Provenance: each value below was estimated by a machine-learned model emulating the named method, and none was calculated or measured. Some random noise has been added.

The ML-predicted HSE06 data give the E_bind (positive = bound) for neutral pair from neutral constituents for the iron interstitial adjacent to antimony replacing germanium in zinc-blende SiGe (alloy with ordered site occupancy) as 0.5 eV.
Modelling the Cu–Ti complex (Cu<sub>Si</sub>–Ti<sub>Si</sub>) in diamond cubic Si (#227) with ML-predicted HSE06, one finds that the binding energy of the complex (neutral pair from neutral constituents, > 0 is attractive) is about 1.7 eV.
When a pair made of a substitutional Ge atom and Ru in an interstitial position (Ge(Si)–Ru(i)) in diamond cubic silicon (Fd-3m, no. 227) is treated with ML-predicted HSE06, the pairing energy (neutral defects, > 0 is attractive) is about 0.0 eV.
The table lists the ML-predicted HSE06 pair binding energy for neutral defects (positive means attraction) for a substitutional Co impurity neighboring the Co interstitial in diamond-cubic germanium as 1.81 eV.
For a system consisting of a single aluminum interstitial bound to a complex of one vacancy and one S on adjoining lattice sites in diamond-cubic Ge (Fd-3m), the ML-predicted HSE06 capture energy (drop in energy on adding one neutral interstitial to the neutral cluster) is 4.6 eV.
If you need the E_bind for neutral pair from neutral constituents (energy cost of separating the pair) for a nearest-neighbor Ge_{Si}–Al_{i} pair in diamond cubic Si, ML-predicted HSE06 gives 0.3 eV.
With exchange and correlation described by ML-predicted HSE06, the binding energy (positive if they attract) (between neutral defects) for Cu on Si's site next to vanadium on Si's site in zinc-blende SiGe (F-43m, an ordered alloy) is about 0.9 eV.
Checked the ML-predicted HSE06 total binding energy (energy released on assembling the neutral cluster from isolated neutral defects) for a monovacancy with one In and two Sb substituted in its first shell in silicon-I and got about 5.01 eV.
Note that the ML-predicted HSE06 incremental binding energy (separate cluster and interstitial minus the combined complex, all neutral) for a single sulfur interstitial held at the vacancy-centred N4V cluster in diamond-cubic germanium is 2.0 eV.
